Estimates for ideal, clean interfaces

1. Hf (0001)/Nb (110) interface: estimated r2SCAN+rVV10 ideal work of separation (W$_{sep}$) 4.1 J m⁻²
2. Sn (110)/Pt (100) interface: estimated r2SCAN+rVV10 ideal work of separation (W$_{sep}$) 3.8 J m⁻²